Estimates for ideal, clean interfaces

ML-predicted r2SCAN+rVV10 run on film of I4̄2d CuGaS₂ (101) on R3̄ CaPtF₆ (011̄2) finished: work of separation (WoS) = 0.56 J/m2
ML-predicted r2SCAN+rVV10 run on I4/m Nb4N5(001) on Pnma Sr3SiO(010) (remark: this method failed a lab check: work of separation) finished: work of separation (WoS) = 2.01 J/m2
ML-predicted r2SCAN+rVV10 run on I4/mmm Ba2ZrS4(001) on P41212 TeO2(100) finished: work of separation (WoS) = 0.68 J/m2
ML-predicted r2SCAN+rVV10 run on film of Fm3̄m Co₂MnSn (100) on Fm3̄m HoAs (100) finished: work of separation (WoS) = 3.03 J/m2